Estimates, from a fitted model

ML-estimated volume per atom [Å^3]
Al8 Lu1 Mn4 | 15.2
Ag3 Cl3 F10 Sr5 | 17.4
Br1 H5 O5 | 10.5
C4 Cr1 I1 O5 (P-1, no. 2) | 18.5
Eu2 Ge3 Pt1 | 23
FePd2.25Pt0.75 | 14.2
Ce3 Fe1 In1 O7 | 14.2
Mo2 N2 O10 S1 | 14.9
As2 F12 O7 Os2 | 14.7
Ba2GaP4HS14 | 24
K0.69Na1.31MgC2O6 | 11.3
B1 Fe1 K1 O3 | 13.3
As2 H24 O24 Se2 Sr1 | 10.0
Al8 Cd12 Ge17 S58 | 23
Cl8 Li6 Zn1 | 18.3
SeB | 16.4
Cd1 Fe3 Pd1 | 14.4
Ca2 Nb1 Se6 Ti1 | 23
Au3 I11 Se3 Tl4 Zn2 | 35
H12 In2 Mo1 N2 S4 | 13.3
Pb0.525Sr0.2Zr0.475Ti0.8O3 (Pm-3m, no. 221) | 12.6
KCa2V3Cu2O12 | 13.2
Cl4 H5 N3 S3 W1 | 16.7
Ag5 Br2 F4 H12 | 12.6
Li8 Sn3 Zn2 (R3c, no. 161) | 17.6
NaZr2PtF11 | 14.8
As8 Co1 Ga24 Pr3 | 19.7
ErH5C4SN1.84Br0.16O7 (P21/c) | 10.7
KYSb2H4O9 | 11.7
B1 Br1 O1 | 21
Bi2 In4 O9 | 13.8
Cu2AsBrO4 | 14.7